Estimates, from a fitted model

compound | ML-estimated static dielectric constant
SeS3 (P-421c), 6.6
magnesium fluosilicate, 4.5
K₄Ni₃BF₁₃, 5.9
CaMg₂P₂, 13
Sr₄LiW₂N₇, 14
Ba₂Sr₃Ta₀.₀₄Nb₃.₉₆O₁₅, 54
NaSbTeO₆, 9
GdZrNbO₆, 27
trigonal TiCaTeO₆ (P312), 14
GdZrTaO₆, 29
Bi0.9Y0.1VO4, 34
SrSiTeO₆, 9
SmMoO₄F, 11
Na₀.₇₅Co₀.₈Zn₀.₂O₂, 10
Rb₂Ni₂S₃O₁₂, 6.0
CsZr0.26W1.74O6, 25